At the ML-HSE06 + SOC level, an In0.75Ga0.25As0.8125Sb0.1875/InP heterostructure on a (110) GaAs substrate (remark: this method failed a lab check) shows a hole barrier from In0.75Ga0.25As0.8125Sb0.1875 into InP of 0.84 eV.

At the ML-HSE06 without spin-orbit coupling, over all directions level, AlCsO4Ti (space group No. 44) (carriers: electrons) shows a me* of 8.8 m_e.

At the ML-r2SCAN+rVV10 level, amorphous Zr0.4Ta0.29La0.19Hf0.12O2.05 (remark: a learned potential made the glass) shows an elastic modulus of 113 GPa.

At the ML-HSE06 + SOC level, an AlP0.125As0.875/Al0.75In0.25Sb heterostructure on a (001) In0.25Al0.75Sb substrate (remark: this method failed a lab check) shows an electron barrier from AlAs0.875P0.125 into In0.25Al0.75Sb of 0.97 eV.

At the ML-r2SCAN+rVV10 level, BiK7Sb24 (space group No. 83) shows a shear modulus of 11.3 GPa.

According to ML-r2SCAN with HSE06 band edges, a P_Si center in Cs2PbSi (space group No. 122) (remark: further charges may be stable) has a (+/0) level relative to the valence band maximum of 0.94 eV.

According to ML-r2SCAN+rVV10 with HSE06 band edges, BAs(110) with a MgPd(110) overlayer (remark: this method failed a lab check) has an n-SBH of 1.39 eV.

According to ML-r2SCAN+rVV10 with HSE06 band edges, I41/amd Sn(110) on R-3m CaGa2As2(10-14) (remark: this method failed a lab check) has an n-SBH of 0.88 eV.

According to ML-r2SCAN+rVV10, Sn(100) on a Ta2Si(101) (CuAl2 structure) substrate (remark: this method failed a lab check) has a work of separation (WoS) of 2.52 J/m2.

At the ML-r2SCAN+rVV10 level, a V_Be⁰ center in As2BeRb4 (space group No. 166) (Be-rich) shows an E_f of 1.68 eV.

At the ML-r2SCAN+rVV10 with HSE06 band edges level, an Er_Cd center in BeCd3Se4 (space group No. 215) (remark: further charges may be stable; 4f levels left out) shows a (+/0) level relative to the valence band maximum of 2.09 eV.

According to ML-r2SCAN+rVV10, AsGeSbZn (space group No. 9) (calculated at 300 K) has an isotopically pure κph of 14.4 W/mK.

At the ML-HSE06 + SOC level, an In0.625Al0.1875Ga0.1875As/Al0.1875In0.8125As heterostructure on a (001) In0.5Ga0.5P substrate (remark: this method failed a lab check) shows an electron barrier from In0.625Al0.1875Ga0.1875As into In0.8125Al0.1875As of -0.06 eV.

According to ML-r2SCAN+rVV10, La3Li5Te12Tl10 (space group No. 8) has a ΔHf of -0.91 eV/atom.

At the ML-DFT-HSE06 level, a Ca_Rb center in Cs3O4RbSn (space group No. 14) (remark: further charges may be stable) shows a (0/−) level relative to the valence band maximum of 3.98 eV.

At the ML-DFT-HSE06 level, amorphous S23Si35Te42 (remark: a learned potential made the glass) shows a predicted electronic band gap ignoring tail states of 2.17 eV.

At the ML-r2SCAN with HSE06 band edges level, Pt3Si on top of O-terminated diamond(001) (remark: this method failed a lab check) shows an n-SBH of 3.04 eV.

According to ML-DFT-r2SCAN, MnVCu3NiPd3 (space group Amm2) has a ΔHf of -0.18 eV/atom.

According to ML-DFT-r2SCAN, a ZrSi/a-ZrO2 stack, with 7 O/nm² at the interface (remark: a learned potential made the glass; this method failed a lab check) has an effective work function of the metal on the dielectric of 3.75 eV.

According to ML-r2SCAN+rVV10, a MgAg(110)/RbLuS2(10-14) junction (remark: this method failed a lab check) has a work of interfacial separation of 0.62 J/m2.

At the ML-DFT-r2SCAN level, the BiIMn3O24Se7 (0 0 1) surface (space group No. 1) shows a surface energy of 0.24 J/m2.

According to ML-G0W0 with spin-orbit coupling, Sb2SiS6 (space group P-4) has a predicted VBM–CBM gap of 2.79 eV.

At the ML-r2SCAN+rVV10 with HSE06 band edges level, a V_Y center in Sb3Te6Y (space group No. 8) (remark: further charges may be stable) shows a (0/−) level relative to the valence band maximum of 0.00 eV.

At the ML-HSE06 + SOC level, an In0.5Ga0.5As0.9375Sb0.0625/Al0.0625Ga0.9375As0.0625Sb0.9375 heterostructure on a (001) InP substrate (remark: this method failed a lab check) shows a hole barrier from In0.5Ga0.5As0.9375Sb0.0625 into Al0.0625Ga0.9375As0.0625Sb0.9375 of -0.68 eV.